Values estimated by a neural network (not calculations)

compound, space group, theory, energy offset between the first and second valence bands [eV]
Si12H12IFN2O3, P-1, ML-r2SCAN+rVV10, 0.09